Learned estimates of DFT results for real and hypothetical materials (not first-principles results)

ML-r2SCAN+rVV10 with HSE06 band edges run on F-43m BeTe(110)/P-3m1 La2O2Se(0001) finished: valence-band offset (BeTe minus La2O2Se) = 0.84 eV
ML-r2SCAN+rVV10 with HSE06 band edges run on P2_1/c Sr2B2O5(001)/R-3c Ga2O3(0001) finished: valence-band offset (Sr2B2O5 minus Ga2O3) = 0.21 eV
ML-r2SCAN+rVV10 with HSE06 band edges run on Fm-3m CaO(100)/F-43m GaN(110), lattice match 2 finished: valence-band offset (CaO minus GaN) = -0.66 eV
ML-r2SCAN+rVV10 with HSE06 band edges run on P-3m1 HfSe2(0001)/P6_3mc CdSe(11-20) finished: valence-band offset (HfSe2 minus CdSe) = 0.19 eV
ML-r2SCAN+rVV10 with HSE06 band edges run on R-3m KNdS2(10-14)/Fm-3m PbS(110) (remark: 4f levels left out) finished: valence-band offset (KNdS2 minus PbS) = -1.35 eV
ML-r2SCAN+rVV10 with HSE06 band edges run on I4/m Ba2CaWO6(110)/Pnma Sb2S3(100) finished: valence-band offset (Ba2CaWO6 minus Sb2S3) = -1.78 eV
ML-r2SCAN+rVV10 with HSE06 band edges run on Pna2_1 ZnCl2(110)/R-3m MgCN2(01-12) finished: valence-band offset (ZnCl2 minus MgCN2) = -1.51 eV
ML-r2SCAN+rVV10 with HSE06 band edges run on I4mm BaSrTi2O6(100) [perovskite (110)] on Pnnm FeP2(010) finished: valence-band offset (BaSrTi2O6 minus FeP2) = -2.04 eV
ML-r2SCAN+rVV10 with HSE06 band edges run on F-43m ZrCoBi(110)/P6_3/mmc InGaO3(0001) finished: valence-band offset (ZrCoBi minus InGaO3) = 3.08 eV
ML-r2SCAN+rVV10 with HSE06 band edges run on Fm-3m RbH(110) on Fm-3m PbS(100) finished: valence-band offset (RbH minus PbS) = -1.81 eV
ML-r2SCAN+rVV10 with HSE06 band edges run on P2_1/c HfO2(10-1)/Pnma LaScO3(001), lattice match 2 finished: valence-band offset (HfO2 minus LaScO3) = 0.01 eV
ML-r2SCAN+rVV10 with HSE06 band edges run on Pnma Ca3AsN(110)/Pnma LaFeO3(100) finished: valence-band offset (Ca3AsN minus LaFeO3) = 2.74 eV
ML-r2SCAN+rVV10 with HSE06 band edges run on Pnnm FeSe2(010)/I4/mmm Ba4Sb2O(001) finished: valence-band offset (FeSe2 minus Ba4Sb2O) = -0.44 eV
ML-r2SCAN+rVV10 with HSE06 band edges run on P63/mmc MoS2(0001) on R-3m RbYS2(10-14) finished: valence-band offset (MoS2 minus RbYS2) = -0.16 eV
ML-r2SCAN+rVV10 with HSE06 band edges run on P6_3/mmc TlInS2(0001)/P-43m Cu3TaSe4(110) finished: valence-band offset (TlInS2 minus Cu3TaSe4) = 0.39 eV
ML-r2SCAN+rVV10 with HSE06 band edges run on R-3c LaAlO3(10-14) on I-42d CuBSe2(103), fit 3 finished: valence-band offset (LaAlO3 minus CuBSe2) = -3.03 eV
ML-r2SCAN+rVV10 with HSE06 band edges run on R-3m NaTlO2(10-14) on Fm-3m MgO(100) finished: valence-band offset (NaTlO2 minus MgO) = 0.14 eV
ML-r2SCAN+rVV10 with HSE06 band edges run on R-3 ZnSnF6(01-12) on P4/ncc Sr3SiO5(110) finished: valence-band offset (ZnSnF6 minus Sr3SiO5) = -4.30 eV
ML-r2SCAN+rVV10 with HSE06 band edges run on P-3m1 La2O3(01-11)/R-3m KSmS2(10-14) (remark: 4f levels left out) finished: valence-band offset (La2O3 minus KSmS2) = -1.23 eV
ML-r2SCAN+rVV10 with HSE06 band edges run on P6_3mc CdSe(10-10)/P6_3/mmc MoTe2(0001) finished: valence-band offset (CdSe minus MoTe2) = -0.79 eV
ML-r2SCAN+rVV10 with HSE06 band edges run on Pnnm PtO2(100)/I4_1/amd TiO2(101) finished: valence-band offset (PtO2 minus TiO2) = 1.20 eV
ML-r2SCAN+rVV10 with HSE06 band edges run on P-4m2 AlInP2(001) [zincblende (100)]/Fd-3m Ge(100), lattice match 3 finished: valence-band offset (AlInP2 minus Ge) = -1.26 eV
ML-r2SCAN+rVV10 with HSE06 band edges run on R-3m RbTmO2(10-14)/Pm-3m BaSnO3(110) (remark: 4f levels left out) finished: valence-band offset (RbTmO2 minus BaSnO3) = 1.52 eV
ML-r2SCAN+rVV10 with HSE06 band edges run on I4mm Pb2ZrTiO6(110) [perovskite (100)]/P-4m2 AlInP2(112) [zincblende (110)] finished: valence-band offset (Pb2ZrTiO6 minus AlInP2) = -1.64 eV
ML-r2SCAN+rVV10 with HSE06 band edges run on Fm-3m CaSe(100) on F-43m BAs(110), fit 3 finished: valence-band offset (CaSe minus BAs) = -0.51 eV
ML-r2SCAN+rVV10 with HSE06 band edges run on Fm-3m KI(100)/Pm-3m Rb3AuO(110) finished: valence-band offset (KI minus Rb3AuO) = -2.50 eV
ML-r2SCAN+rVV10 with HSE06 band edges run on Fdd2 Ba3P4(110)/I4/m Ga2Te5(121) finished: valence-band offset (Ba3P4 minus Ga2Te5) = 0.44 eV
ML-r2SCAN+rVV10 with HSE06 band edges run on Pnnm OsSb2(110)/Fm-3m Li2S(110), lattice match 4 finished: valence-band offset (OsSb2 minus Li2S) = 1.52 eV
ML-r2SCAN+rVV10 with HSE06 band edges run on F-43m InP(110)/P-3c1 Mg4Nb2O9(0001) finished: valence-band offset (InP minus Mg4Nb2O9) = 2.03 eV
ML-r2SCAN+rVV10 with HSE06 band edges run on I4/mmm Ca4As2O(001) on R-3c TeO3(01-12) finished: valence-band offset (Ca4As2O minus TeO3) = 2.87 eV
ML-r2SCAN+rVV10 with HSE06 band edges run on P4_2/nmc HfO2(101)/P6_3/mmc YCuO2(11-20) finished: valence-band offset (HfO2 minus YCuO2) = -2.00 eV
ML-r2SCAN+rVV10 with HSE06 band edges run on P4/nmm SrTiN2(001)/Fd-3m Ge(111) finished: valence-band offset (SrTiN2 minus Ge) = -1.07 eV